According to ML-r²SCAN with HSE06 band edges, Ho(Ca) in MnCa₄O₅ (C2/m) (in the growth that favours it most) (remark: further charges may be stable) has a formation energy in the 0 charge state with the Fermi level at the valence band maximum of 1.85 eV.